Estimated by a model fitted to DFT

Compound & Symmetry & Case & Theory & Binding energy in the neutral charge state [eV] \\
\hline
ZnTe & F-43m & Cl on the Te sublattice and an extra H atom between lattice sites side by side & ML-estimated HSE06 & 3.3 \\